These calculated values have been blurred a little, so none is exact.

Note that the approximate HSE06 complex binding energy for neutral pair from neutral constituents (energy cost of separating the pair) for Si_C-H_i in 4H-SiC is 0.76 eV.
The approximate HSE06 value of the complex binding energy for neutral pair from neutral constituents (energy cost of separating the pair) for Al_Si-P_Si in sinoite (Si2N2O) is 6.0 eV.
The complex binding energy for neutral pair from neutral constituents (energy cost of separating the pair) obtained with approximate HSE06 for B on Si's site next to interstitial Cu in diamond cubic Si (Fd-3m) is about 1.3 eV.
Question: For Ga on Sn's site next to interstitial H in rutile SnO2 (P42/mnm), what is the complex binding energy for neutral pair from neutral constituents (energy cost of separating the pair) in approximate HSE06? Answer: 3.15 eV.
Approximate HSE06 | Si on In's site next to Zn on In's site in zinc-blende InP (F-43m) | complex binding energy for neutral pair from neutral constituents (energy cost of separating the pair) | 1.42 eV
Estimated complex binding energy for neutral pair from neutral constituents (energy cost of separating the pair) for Ga substituting for Si next to vanadium substituting for Si in 4H-SiC (P6_3mc) (approximate HSE06): 1.0 eV.
Within the approximate HSE06 approximation, the complex binding energy for neutral pair from neutral constituents (energy cost of separating the pair) for V_O-H_i in tetragonal SrTiO3 (I4/mcm) (remark: sensitive to the host's soft mode; the perfect host can distort, which the reference lacks; the atom fills the vacancy) takes the value about 2.1 eV.
The complex binding energy for neutral pair from neutral constituents (energy cost of separating the pair) that approximate HSE06 assigns to P_C-P_C in 4H-SiC is about -0.75 eV.
The approximate HSE06 functional places the complex binding energy for neutral pair from neutral constituents (energy cost of separating the pair) for B on Ga's site next to O on N's site in wurtzite GaN (P63mc) at about 0.82 eV.
Within approximate HSE06, the complex binding energy for neutral pair from neutral constituents (energy cost of separating the pair) for Ca_Ga-Sn_Ga in monoclinic Ga2O3 comes to 3.9 eV.
